1. tetragonal Nb2In9Pd4Ru3 in I4/mmm, (101) face: ML-r2SCAN tensile surface stress averaged over directions 1.8 N/m
2. rhombohedral TiP in R-3m, (01-12) face: ML-r2SCAN tensile surface stress averaged over directions 1.0 N/m
3. monoclinic Cu2RuO5 in P21, (100) face: ML-r2SCAN tensile surface stress averaged over directions -0.1 N/m
4. orthorhombic ordered Ga0.2In0.8Sb in Imm2, (110) face: ML-r²SCAN+rVV10 tensile surface stress averaged over directions 0.5 N/m
5. pyroxene CaNiGe2O6, (010) face: ML-r²SCAN+U tensile surface stress averaged over directions 0.9 N/m
6. cubic NiSbF6 in Fm-3m, (110) face: ML-r2SCAN tensile surface stress averaged over directions 0.7 N/m
7. orthorhombic IrPdS in Fdd2, (210) face: ML-r2SCAN tensile surface stress averaged over directions 1.4 N/m
8. Li2BaCd4 in I4/mmm, (310) surface: ML-r2SCAN tensile surface stress averaged over directions 0.3 N/m
9. hexagonal La9Fe4Si8Ni3B3 in P-6m2, (10-10) face: ML-r2SCAN tensile surface stress averaged over directions 0.8 N/m
10. monoclinic ErAgW2O8 in C2/m, (101) face: ML-r2SCAN tensile surface stress averaged over directions 1.3 N/m
11. triclinic ZnMoO4, (01-1) face: ML-r2SCAN tensile surface stress averaged over directions 0.8 N/m
12. triclinic ZnSn2O5 in P-1, (010) face: ML-r2SCAN tensile surface stress averaged over directions 0.3 N/m
13. monoclinic LaTiGaSn2 in P2/m, (210) face: ML-r2SCAN tensile surface stress averaged over directions 1.3 N/m
14. monoclinic Cr2HfSe4 in C2/m, (001) face: ML-r²SCAN+rVV10 tensile surface stress averaged over directions 0.9 N/m
15. YScZn2Ge2 in P63/mmc, (10-14) surface: ML-r2SCAN tensile surface stress averaged over directions 1.6 N/m
16. Ti4IrBi4 in I4/m, (101) surface: ML-r2SCAN tensile surface stress averaged over directions 0.4 N/m
17. monoclinic Sr3Y2Cu2PtO10 in C2/m, (102) face: ML-r2SCAN tensile surface stress averaged over directions 0.9 N/m
18. cubic Co2IrGa in Fm-3m, (110) face: ML-r2SCAN tensile surface stress averaged over directions 3.4 N/m
19. rhombohedral Bi3Sr3Se8 in R-3m, (01-12) face: ML-r²SCAN+rVV10 tensile surface stress averaged over directions 0.3 N/m
20. orthorhombic FeCoNiPt in Pmmm, (013) face: ML-r2SCAN tensile surface stress averaged over directions 2.3 N/m
21. BaSr2YNbO7 in I41/amd, (100) surface: ML-r2SCAN tensile surface stress averaged over directions 0.6 N/m
22. LaNi2As2 in I4/mmm, (101) surface: ML-r2SCAN tensile surface stress averaged over directions 1.1 N/m
23. rhombohedral SrIn2As2 in R-3m, (11-20) face: ML-r²SCAN+rVV10 tensile surface stress averaged over directions 0.3 N/m
24. monoclinic Ni2ZrO4 in C2/m, (001) face: ML-r2SCAN tensile surface stress averaged over directions 0.5 N/m